Estimated by a model fitted to DFT

ML-estimated r2SCAN+rVV10 gives cubic Co (110) on cubic KH (110) (remark: this method failed a lab check: work of separation) a work of separation of 1.26 J/m².

ML-estimated r2SCAN+rVV10 predicts that tetragonal Nb$_{3}$B$_{2}$ (110) on hexagonal ZrB$_{2}$ (10$\bar{1}$1) has a work of separation of 4.57 J/m².

ML-estimated r2SCAN+rVV10 gives cubic CoSi$_{2}$ (110) on tetragonal Zr$_{2}$Si (101) a work of separation of 3.45 J/m².

ML-estimated r2SCAN+rVV10 predicts that Im-3m Fe(100) on R-3c Al2O3(11-23) (remark: this method failed a lab check: work of separation) has a work of separation of 1.58 J/m².